Machine-learning estimates for known or invented materials (not first-principles results):

With ML-HSE06, we obtain for CaTiF6 [P-1] an electronic permittivity of 2.06.
Calculations on BaPdF4 [Fddd] with ML-HSE06 yield an electronic permittivity of 2.46.
With ML-HSE06, we obtain for KNaCaSn [F-43m] an electronic permittivity of 11.3.
With ML-HSE06, we obtain for Ba7In2S6F8 [C2/m] an electronic permittivity of 3.80.
With ML-HSE06, we obtain for agricolaite (K4UO2(CO3)3) an electronic permittivity of 2.45.
With ML-r²SCAN, we obtain for Sr7Ni14Bi2O31 [I4/mmm] an electronic permittivity of 6.53.
With ML-HSE06, we obtain for Ba2CoF6 [I4/mmm] an electronic permittivity of 2.48.
With ML-HSE06, we obtain for Ba6Ti4Ag3PS17 [I4/mmm] an electronic permittivity of 7.03.
With ML-HSE06, we obtain for B3ReO8 [C2/m] an electronic permittivity of 3.00.
Calculations on Pr2Ti2O5Se2 [I4/mmm] with ML-HSE06 yield an electronic permittivity of 6.12.
Calculations on Ga10Mo3O24 [C2] with ML-HSE06 yield an electronic permittivity of 3.62.
With ML-HSE06, we obtain for Tl3PbCl5 [P41] an electronic permittivity of 4.46.
Calculations on K4PdP2S8 [P-1] with ML-r²SCAN+rVV10 and HSE06 yield an electronic permittivity of 3.93.
With ML-r²SCAN and HSE06, we obtain for Sr3Cu3(AsO4)4 [P21/c] an electronic permittivity of 3.12.
Calculations on TlGaHgRhF7 [P312] with ML-HSE06 yield an electronic permittivity of 2.78.
With ML-r²SCAN, we obtain for Sr2HfTiN4 [R-3] an electronic permittivity by r2SCAN of 6.88.
With ML-r²SCAN, we obtain for KNbN2 [Fd-3m] an electronic permittivity by r2SCAN of 6.27.
With ML-r²SCAN, we obtain for SrCaF4 [P2] an electronic permittivity by r2SCAN of 2.17.
Calculations on HfV2O7 [C2] with ML-r²SCAN and HSE06 yield an electronic permittivity of 3.70.
Calculations on Ra2NdTaO6 [P21/c] with ML-r²SCAN yield an electronic permittivity of 4.39.
Calculations on Sr3HfO5 [P4/mmm] with ML-r²SCAN yield an electronic permittivity of 3.66.
Calculations on GaTiSe3 [P-3m1] with ML-r²SCAN yield an electronic permittivity by r2SCAN of 10.3.
With ML-r²SCAN, we obtain for Cs2BeF4 [Pnma] an electronic permittivity of 2.17.
Calculations on NiSiSe3 [C2/m] with ML-HSE06 yield an electronic permittivity of 6.82.
Calculations on FrTl3ZnF6 [Pnma] with ML-r²SCAN yield an electronic permittivity of 3.31.
With ML-r²SCAN, we obtain for Cs2Ti6O13 [P21/m] an electronic permittivity by r2SCAN of 4.35.
With ML-r²SCAN, we obtain for MgSc2WO4N2 [P1] an electronic permittivity by r2SCAN of 5.45.
Calculations on SnBrCl [Pnma] with ML-HSE06 yield an electronic permittivity of 5.07.
With ML-r²SCAN, we obtain for Cs3K2AgSb2 [R-3m] an electronic permittivity of 6.02.
With ML-HSE06, we obtain for NaSc2CuTe4 [P21/c] an electronic permittivity of 9.0.
Calculations on Ca2Nb2Se7 [Fd-3m] with ML-HSE06 yield an electronic permittivity of 14.5.
Calculations on NaHF2 [R-3m] with ML-r²SCAN yield an electronic permittivity of 1.86.